Sr5Pd2Ga (I4/mcm) by ML-r2SCAN => intraband plasma frequency 2.0 eV
Na3P3O9·6H2O (P-1) by ML-r2SCAN+rVV10 => effective mass of electrons 0.5 m_0
CrSnS (P2_1/c) by ML-HSE06 => predicted bandgap 0.0 eV
ordered ScTe0.8S0.2 (I4/m) by ML-r2SCAN => predicted bandgap 0.0 eV